Machine-learning estimates, not calculations

4H-SiC (P63mc), nearest-neighbor pair of a Ga atom occupying a C site and B substituting for Si
functional: ML-estimated HSE06
remark: shallow levels aren't counted
location of ε(+1/0) above the valence band edge: 0.71 eV